Ca3Sc on amorphous HfO2 | ML-r2SCAN (remark: a learned potential made the glass) | unrelaxed work of adhesion: 3.2 J/m^2
Li2Pt5Si (space group Cmcm, No. 63) | ML-r2SCAN | modulus of elasticity in shear: 60 GPa
La2O2S (space group I4/mmm), S vacancy | ML-DD-RSH-CAM (remark: further charges may be stable) | donor level (+/0) above Ev: 3.7 eV
Ag3TaSe4 (110) [P-43m] covered by bismuth indate (010) | ML-r2SCAN+rVV10 with HSE06 band edges | valence band offset Ev(BiInO3) − Ev(Ag3TaSe4): -1.6 eV
Ca5CdCl12 (space group C2/m), (31-3) surface | ML-r2SCAN+U+rVV10 | surface formation energy: 0.3 J/m^2
In4As3N (space group P-42m, No. 111), migration of the N interstitial, path: the easiest | ML-r2SCAN on a learned potential's paths | migration energy: 1.5 eV
Sc3HfN4 (space group R-3m, No. 166) | ML-r2SCAN | modulus of elasticity in shear: 179 GPa
amorphous Ge21Ga11Se48S20 | ML-HSE06 (remark: a learned potential made the glass) | predicted bandgap energy with band tails omitted: 2.3 eV